At the ML-HSE06 with spin–orbit coupling level, Hg0.125Mg0.875Se0.625Te0.375/MgS0.9375Se0.0625 on CdSe(001) (remark: this method failed a lab check) shows a conduction band offset of the second layer with respect to the first layer of 0.48 eV.

At the ML-r2SCAN with hybrid band edges level, amorphous Hf0.6La0.4O1.54N0.17 on Si (remark: a learned potential made the glass; this method failed a lab check) shows a conduction band offset (barrier for electrons) of 1.59 eV.

According to ML-r2SCAN, Ca12Si12Sn3Ge4Bi24As (Fm-3m) has a bulk modulus B0 of 45.4 GPa.

At the ML-r2SCAN level, an AgTi/HfO2 stack (remark: a learned potential made the glass) shows an unrelaxed interfacial separation energy per unit area of 2.24 J/m2.

At the ML-r2SCAN level, a (111) slab of MoAs2 (molybdenum diarsenide) (C2/m) shows an adsorption energy E_ads of N at the r2SCAN level of 0.59 eV.

According to ML-r2SCAN with HSE06 band edges, an Ag vacancy in Ag2TlBS4 (I-4) (in the growth regime where the defect forms most readily) (remark: further charges may be stable) has a formation energy (EF = Eg/2) of 0.34 eV.

According to ML-r2SCAN with HSE06 band edges, AlGaN2(000-1) with a CrSi overlayer (remark: this method failed a lab check) has an n-type barrier height of 1.06 eV.

At the ML-r2SCAN on a learned potential's paths level, Mo migration by the vacancy mechanism in Mo2C (Pbcn) (path: the easiest) shows a barrier height for migration of 2.39 eV.

According to ML-r2SCAN+rVV10, amorphous germanium-arsenic-selenium (22 at.% Ge, 17 at.% As and 61 at.% Se) (remark: a learned potential made the glass) has an E of 16.0 GPa.

According to ML-r2SCAN+U, Al2Cr3O12 (aluminum chromate) (Pbcn) has a bulk modulus B0 of 53 GPa.

At the ML-r2SCAN level, Cs3Li2AgH15Ir3 (P-3m1) shows a total (electronic + ionic) dielectric constant of 7.9.

At the ML-r2SCAN with HSE06 band edges level, InGaAs2(001) with an YPt3 overlayer (remark: this method failed a lab check) shows an n-type barrier height of -0.09 eV.

At the ML-r2SCAN level, TlNaI2 (I4/mcm) shows an electronic dielectric permittivity εel (r2SCAN meta-GGA) of 4.69.

According to ML-r2SCAN+D3, amorphous As26Ge9Te61Se4 (remark: a learned potential made the glass) has a per-atom formation energy of 0.09 eV atom⁻¹.

At the ML-r2SCAN level, C16H10O6 (P21/c) (temperature: 300) shows a r2SCAN-BTE orientationally averaged lattice thermal conductivity at 300 K in the isotopically pure limit of 1.80 W m⁻¹ K⁻¹.

At the ML-HSE06 level, Ca5Bi2Se2S6 (P-3m1) shows an estimated bandgap energy of 1.82 eV.

At the ML-r2SCAN+rVV10 level, Fm-3m Cu(110) on P3221 SiO2(10-10) (remark: this method failed a lab check) shows an ideal work of separation (W_sep) of 2.10 J/m2.

At the ML-r2SCAN level, the (110) surface of Ti3Si (Pm-3m) shows a surface energy of 2.10 J/m2.

According to ML-r2SCAN+U, KNaMgFe2CuF12 (P1) has an estimated bandgap energy of 2.37 eV.

According to ML-r2SCAN, Au2I (Pnma) has a formation energy of 0.02 eV atom⁻¹.

According to ML-r2SCAN with HSE06 band edges, Tl at the Mg position in MgSiP2 (magnesium silicon phosphide) (Pna21) (remark: further charges may be stable) has an ε(0/-) − Ev of 1.81 eV.

At the ML-r2SCAN with HSE06's shift level, amorphous niobium-titanium-sulfur (12 at.% Nb, 9 at.% Ti and 79 at.% S) (remark: a learned potential made the glass; this method failed a lab check) shows an estimated optical gap E_opt from Tauc extrapolation of 1.69 eV.

At the ML-LDA level, a (001) slab of MnPd7 (I4/mmm) shows a surface energy of 2.02 J/m2.

At the ML-r2SCAN+rVV10 level, a (110) slab of Ag3TaTe4 (P-43m) shows a valence band maximum below the vacuum level of 4.57 eV.